Formula  Symmetry  Theory  Estimated energy band gap [eV]
P28H26As2Te2  P-1  ML-r2SCAN+rVV10  2.22